Machine-learning estimates, not calculations

[ML-predicted r2SCAN+rVV10] P-3m1 TiSe2(0001) on P42/nmc HfO2(101) (remark: this method failed a lab check: work of separation): work of separation per unit area = 0.51 J m⁻²